# Values estimated by a neural network for real and hypothetical materials

ML-r²SCAN run on MgZrP2 in Cmce, (100) surface finished: WF = 4.78 eV
ML-PBEsol, from the Fermi surface run on rhombohedral WMnFe in R-3m finished: average plasma frequency = 2.49 eV
ML-r²SCAN+U run on LiMnF3 in R-3, (10-14) surface, from the bulk band edges finished: ionisation energy = 6.54 eV
ML-HSE run on YO(NO3) in Pcca finished: ε(0) = 9.2
ML-r²SCAN run on tetragonal Ba2Au7Zn in P-4m2 finished: Drude plasma frequency = 4.07 eV
ML-r²SCAN+rVV10 run on triclinic C16H10BrAsO3 in P-1 finished: hole eff. mass = 9.2 m₀
ML-r²SCAN+rVV10 with HSE06 band edges run on SiO2(100) (I-42d) contacted by SrHg(111) (Pm-3m), fit 2 (remark: this method failed a lab check) finished: E_c − E_F at the interface = 2.03 eV
ML-r²SCAN run on cubic Co8RuS8 in Fm-3m, Co/Ru site exchange, charge: 0 finished: formation energy of a close antisite pair = 1.14 eV
ML-r²SCAN run on tetragonal Fe8RhAl5As in P4mm finished: G-modulus = 62 GPa
ML-r²SCAN+rVV10 with HSE06 band edges run on Os(0001) on CeO2(110) (fluorite structure) finished: E_c − E_F at the interface = 0.83 eV
ML-r²SCAN run on Cd2PaVO6 in R3, neutral O vacancy, O-rich finished: E_form = 4.60 eV
ML-r²SCAN run on TaVGeS in P63mc finished: Drude plasma frequency = 2.71 eV
ML-r²SCAN run on rhombohedral CsBO2 (cesium metaborate) in R-3c (remark: without LO-TO splitting) finished: top zone-centre optical mode = 1502 cm⁻¹
ML-r²SCAN+rVV10 run on orthorhombic Rb2PdTe2 in Immm, at 300 K finished: lattice thermal conductivity without isotope scattering = 1.69 W m⁻¹ K⁻¹
an ML model of the study of adsorption in HSE06+D4 (starting from r²SCAN's structures) run on (22-1) monoclinic Hf5O2 surface in C2/c finished: ΔE_ads of H (HSE06-D4) = -1.44 eV
ML-r²SCAN+rVV10 run on (010) orthorhombic Ba2CdSb2 surface in Cmc21 finished: surface energy γ = 0.65 J m⁻²
ML-r²SCAN run on crystalline Ru3Tc/a-ZrO2 (remark: a learned potential made the glass; this method failed a lab check) finished: EWF = 4.41 eV
ML-HSE06 + spin-orbit coupling run on InxGa1−xAs (x = 0.5625)/InAs1−xSbx (x = 0.375) heterostructure, pseudomorphic on Ge(110) (remark: this method failed a lab check) finished: conduction band offset of InAs0.625Sb0.375 with respect to In0.5625Ga0.4375As = -0.28 eV
ML-r²SCAN+U run on triclinic Cr3Fe4Co2F24 in P-1 finished: B_0 = 59 GPa
ML-r²SCAN with HSE06's shift run on a-Bi–Se–S (13 at.% Bi, 54 at.% Se and 33 at.% S) (remark: a learned potential made the glass; this method failed a lab check) finished: predicted band gap energy by the Tauc method = 1.46 eV
ML-r²SCAN run on a-Al0.46Sr0.34P0.2Ox (remark: a learned potential made the glass) finished: static relative permittivity = 8.7
ML-r²SCAN run on (111) monoclinic Mg3Nb2O8 surface in C2/c finished: surface energy γ = 0.99 J m⁻²
ML-DD-RSH-CAM run on monoclinic Ca4Zr2O7F2 in P21/c, Ca monovacancy (remark: further charges may be stable) finished: trap level E_t − E_v (0/-1) = 2.11 eV
ML-r²SCAN+rVV10 run on Sb(0001) on Y2Si2O7(110) (thortveitite structure) (remark: this method failed a lab check) finished: separation work = 0.35 J m⁻²